ML estimates for possibly hypothetical materials (not calculations)

[ML-r²SCAN+U] BaCu4TiO(PO4)4 (P4/nmm, #129): optical dielectric constant = 3.37
[an ML model of a dielectric-dependent hybrid+SOC] BaZrxTi1−xO3 (x = 0.25)/KNbO3, coherently strained to (001)-oriented LaScO3 (remark: this method failed a lab check): conduction-band edge of KNbO3 above that of BaZr0.25Ti0.75O3 = -0.45 eV
[ML-r²SCAN] H4Br3NCl2 (R-3m): formation energy = -0.24 eV atom⁻¹
[ML-r²SCAN] CaScSn (Pnma, #62): plasma frequency ω_p = 1.28 eV
[ML-r²SCAN+rVV10] Al3Sc (111)/ScPO4 (100) (remark: this method failed a lab check): ideal work of separation (W_sep) = 0.69 J/m²
[ML-r²SCAN on a learned potential's paths] Ba3GeO (Pm-3m, #221), Ba interstitial migration, ion charge: 2, path: the easiest: migration energy = 0.08 eV
[ML-r²SCAN] ScBiO2Se (P21/m, #11): bulk modulus B = 81 GPa
[ML-r²SCAN with hybrid band edges] amorphous Pb0.9Ga0.1O1.95 on Si (remark: a learned potential made the glass; this method failed a lab check): CBO (Pb0.9Ga0.1O1.95 relative to Si) = 0.13 eV
[ML-r²SCAN] MgPdPtSn (F-43m, #216): predicted bandgap energy = 0.00 eV
[ML-r²SCAN+rVV10] Ag7LiSe (P4/nmm, #129): formation energy = -0.14 eV atom⁻¹
[ML-HSE06] Sr3As4 (Fdd2, #43), C replacing As (remark: further charges may be stable): trap level E_t − E_v (0/-) = 1.00 eV
[ML-r²SCAN] amorphous Sb92Al8 oxide (remark: a learned potential made the glass): formation energy per atom = -1.86 eV atom⁻¹
[ML-r²SCAN+rVV10] Ca2Sb9Mo4PdS24 (Immm): formation energy = -0.65 eV atom⁻¹
[ML-r²SCAN+rVV10 with HSE06 band edges] monolayer WS2 supported on Tl (0001) (remark: this method failed a lab check): Φ_Bn = 0.28 eV
[ML-r²SCAN and r²SCAN+rVV10] PbSn2TeSe2 (C2/m, #12): optical dielectric constant = 25.6
[ML-r²SCAN] K2P2S6 (Cc, #9): effective mass of holes = 2.26 m_0
[ML-r²SCAN] (100) orthorhombic CaMoO3 surface: surface energy γ = 1.42 J/m²
[ML-r²SCAN with HSE06 band edges] lanthana (La2O3) (P-3m1, #164), F replacing O, Δμ at the growth limit of lowest defect ΔH_f (remark: further charges may be stable): defect formation energy with E_F halfway between the VBM and CBM = -1.47 eV
[ML-r²SCAN] largely disordered Pt3Sr gate on a-HfSiO4, interfacial oxygen 2 nm⁻² (remark: a learned potential made the glass; this method failed a lab check): Φ_m,eff = 4.62 eV
[ML-r²SCAN+rVV10] Ca5SnBr12 (P-6m2): effective mass of holes = 2.62 m_0
[ML-RPBE] (109) Tc4Os3Al surface (I4/mmm, #139): RPBE-calculated hydrogen adsorption energy ΔE_H* = -0.60 eV
[ML-r²SCAN+rVV10] Cs2PbCe2Se6 (C2/m, #12): predicted bandgap energy = 0.93 eV
[ML-r²SCAN] Si3MoO8 (C2/m): predicted bandgap energy = 0.74 eV
[ML-r²SCAN] amorphous Si22.1Ta10.4O62.1N5.4 (remark: a learned potential made the glass): formation energy per atom = -2.73 eV atom⁻¹